Estimates, from a fitted model

For each compound: ML-estimated static dielectric constant; ML-estimated Debye temperature [kelvins]; ML-estimated shear modulus G [gigapascals]; ML-estimated total thermal conductivity [W m⁻¹ K⁻¹]; ML-estimated polycrystalline Young's modulus [GPa]
Lu1 Na3 O7 Sn2, 12, 410, 54, 2.17, 136
Ca5 Nb3 O15 Sb1, 28, 510, 68, 1.69, 175
Ag1 Li1 Mo1 O4, 8, 260, 16, 1.18, 43.4
As1 Er1 O4, 9, 440, 62, 9.2, 160
O5 Pt1 Sr1 Y2, 21, 390, 67, 2.33, 172
C1 Cl1 O1 S1, 3.9, 180, 4.7, 1.86, 11.9
P42/mmc Pt0.38Cu0.62O, 10, 300, 40, 8.6, 108
K4 O10 Se2 Ti1, 10, 330, 21, 1.19, 52
Cu1 H12 O14 Se2 Tl2, 7.0, 250, 11, 1.15, 27.9
Ag1 Cl1 I1 Rb1, 7.9, 130, 7.0, 0.302, 18.8
Sr2GdTaO6, 28, 410, 71, 2.50, 180
Ga1 Gd4 Ge1 S11 Sc1, 17, 300, 33, 1.07, 85
Ba2Se3O8, 10, 240, 17, 1.70, 43.7
Sm4Ti(SO)4, 28, 330, 48, 1.50, 122
As5 O17 Pr3, 12, 450, 54, 3.94, 142
Y3.36Nb0.64O6.91, 21, 510, 77, 1.96, 203
Co1 O6 Sn1 W1, 18, 470, 80, 5.1, 206
LiBrO2, 6.0, 240, 13, 2.07, 34.0
Cr1 La1 O6 S1, 11, 440, 45, 3.32, 116
As1 Se4 Yb1, 14, 180, 15, 1.22, 38.1
P42/mnm FeRu2S6, 18, 550, 120, 11.7, 284
Ca6 N4 Sb2 Sn3, 19, 290, 34, 3.78, 83
Cd4 O10 Sc3 Yb1, 18, 410, 56, 3.32, 152
Ba5 O14 W3, 17, 270, 32, 1.81, 84
B6 Cu4 O13, 6.4, 720, 90, 11.9, 236
P9VO25, 5.9, 470, 30, 3.85, 71
Cl6 Dy1 Sc1, 6.6, 210, 12, 1.46, 29.6
La1 O12 Sr3 V3, 11, 380, 36, 1.91, 94
Pnma La0.2Ca0.8BaO3, 17, 350, 41, 1.27, 102
As2Cd0.04GeZn0.96, 14, 310, 39, 7.5, 98
Cr2 O12 Pb3 Se2, 20, 290, 31, 1.40, 78
CeCu2TaO6, 23, 370, 56, 2.26, 147